tetragonal F6Fr2HgNi in P4 / ML-r2SCAN+rVV10 / site magnetic moment (max.): 1.71 Bohr magnetons
orthorhombic BaMgP2Sr in Cmc21 / ML-r2SCAN+rVV10 shifted to the HSE06 gap / c-axis refractive index at 589 nm: 3.12
monoclinic Al2GaN6Ta3V6 in P2 / ML-r2SCAN / reflectivity for light of wavelength 450 nm: 51.0 %
Sr2CaWN4 in Pmn21, (010) surface / ML-r2SCAN / energy of occupied surface states above the valence band maximum: 0.162 eV
CsPSn2As2 in Pnc2 / ML-r2SCAN+rVV10 / total magnetic moment per atom: 0.000 μB per atom
Y2Fe5In5 in Pmmm / ML-r2SCAN / reflectivity for light of wavelength 550 nm: 50.5 %
rhombohedral CuNiPtZn in R3m / ML-r2SCAN / free-carrier plasma energy without interband screening: 5.64 eV
orthorhombic PSSe3Tb in Pnma / ML-r2SCAN / specific heat cv at 298 K: 0.299 kJ/(kg K)
tetragonal GeTaTi2 in I-4 / ML-r2SCAN / optical dielectric constant (real part, 633 nm): 2.2
Cm ScAl3N4(010) [wurtzite (11-20)] on P63/mmc WS2(0001) / ML-r2SCAN+rVV10 with HSE06 band edges / electron barrier from WS2 into ScAl3N4: 2.91 eV
KYSrON glass (39.3 at.% K, 11.9 at.% Y, 8.3 at.% Sr, 30 at.% O and 10.5 at.% N) / ML-r2SCAN+rVV10 (remark: a learned potential made the glass) / average cation coordination number: 5.21
rhombohedral Al2Ni3Zn2 in R-3m / ML-r2SCAN / density of states at the Fermi energy: 0.327 per eV per atom